Surrogate-model predictions

crystal  case  method  remark  transition level above valence band (+2/+1) [eV]
baddeleyite-type hafnium oxide  complex formed by a Mo atom occupying a Hf lattice site and a Co interstitial  ML-estimated hybrid DFT (HSE06)  shallow levels aren't counted  2.96